All values below are estimates from a machine-learned model of what the named method would give, not calculations or measurements. Some random noise has been added.

Here the binding energy (positive if they attract) (between neutral defects) for a pair made of a Si-on-B substitution and a S-on-N substitution in h-boron nitride (P63/mmc) is given by surrogate HSE06 as 2.0 eV.
If surrogate HSE06 is used for O on As's site next to Zr on Ga's site in zinc-blende GaAs (F-43m), the resulting pairing energy (neutral pair from neutral constituents, isolated defects minus complex) is 1.55 eV.
For a carbon interstitial defect paired with nitrogen replacing sulfur in tungstenite (WS2) (P63/mmc, hexagonal), we find the surrogate HSE06 binding energy (positive if they attract) (between neutral defects) to be about 1.86 eV.
Based on surrogate HSE06, the binding energy (positive if they attract) (between neutral defects) for the V_Mo-Na_i associate in 2H-MoS2 is estimated at about 2.0 eV.
